Estimates, from a fitted model

The ML-estimated relative permittivity of SmSr$_{3}$As$_{3}$O$_{12}$ has a value of 17.4.
The standard ML-estimated relative permittivity of Yb2Mn2Ag2Ir3O12 is 13.2.
The material of interest, Sr3Co1.5Ir0.5O6, has an ML-estimated zero-frequency dielectric constant of 12.7.